Values estimated by a neural network for known or invented materials (not calculations)

[ML-r2SCAN+rVV10] trigonal Ga₂SeS₂ [P3m1], temperature: 300: mean κ_lat at 300 K with no phonon–isotope scattering (r2SCAN phonon BTE) = 9.8 W/m-K
[ML-r2SCAN] tetragonal CaZr(AsSe₄)₂ [I4̄m2], T/K = 300: phonon thermal conductivity of the isotopically pure crystal = 0.81 W/m-K
[ML-r2SCAN+rVV10] triclinic Sr₃Sn₁₄Te₁₆S [P1], temperature: 300: mean κ_lat at 300 K with no phonon–isotope scattering (r2SCAN phonon BTE) = 0.46 W/m-K
[ML-r2SCAN+U] orthorhombic Ni₂Nb₃SbO₁₂ [Cmm2], T/K = 300: phonon thermal conductivity of the isotopically pure crystal = 5.6 W/m-K
[ML-r2SCAN] orthorhombic NaGaGeO₄ [Imma], temperature: 300: mean κ_lat at 300 K with no phonon–isotope scattering (r2SCAN phonon BTE) = 10.8 W/m-K
[ML-r2SCAN] monoclinic Sr₄Pd₃Pb₃O₁₀ [C2], T/K = 300: phonon thermal conductivity of the isotopically pure crystal = 1.51 W/m-K
[ML-r2SCAN] monoclinic CaY₂Se₄ [P2/m]: mean κ_lat at 300 K with no phonon–isotope scattering (r2SCAN phonon BTE) = 4.9 W/m-K
[ML-r2SCAN+rVV10] triclinic BeAl₄ZnTe₂S₆ [P1̄], T/K = 300: phonon thermal conductivity of the isotopically pure crystal = 7.6 W/m-K
[ML-r2SCAN] rhombohedral AlBO₃ (aluminum orthoborate) [R3̄c], temperature: 300: mean κ_lat at 300 K with no phonon–isotope scattering (r2SCAN phonon BTE) = 44 W/m-K
[ML-r2SCAN] orthorhombic Cs₂(NO₃)(N₃) [Pmc2₁], temperature: 300: mean κ_lat at 300 K with no phonon–isotope scattering (r2SCAN phonon BTE) = 0.61 W/m-K
[ML-r2SCAN] cubic Sr₃SbN [Pm3̄m]: mean κ_lat at 300 K with no phonon–isotope scattering (r2SCAN phonon BTE) = 3.01 W/m-K
[ML-r2SCAN] tetragonal LiInSe₂ (lithium indium selenide) [I4̄2d]: mean κ_lat at 300 K with no phonon–isotope scattering (r2SCAN phonon BTE) = 6.8 W/m-K
[ML-r2SCAN] trigonal Cu₂Mg₉S₁₀ [P3̄m1]: mean κ_lat at 300 K with no phonon–isotope scattering (r2SCAN phonon BTE) = 3.06 W/m-K
[ML-r2SCAN+U] triclinic Sm₃Cr₃Fe₂SO₁₈ [P1̄], T/K = 300: phonon thermal conductivity of the isotopically pure crystal = 2.54 W/m-K
[ML-r2SCAN] orthorhombic EuAl₂S₄ (europium thioaluminate) [Cccm], T/K = 300: phonon thermal conductivity of the isotopically pure crystal = 3.8 W/m-K
[ML-r2SCAN] hexagonal Ca₂PaZn₆Mo₂N₁₁ [P6̄m2], T/K = 300: phonon thermal conductivity of the isotopically pure crystal = 8.3 W/m-K